Output of a DFT surrogate for known or invented materials (not calculations).

When Ce2Zn3 in I-43d is calculated with ML-r²SCAN, the K is 53 GPa.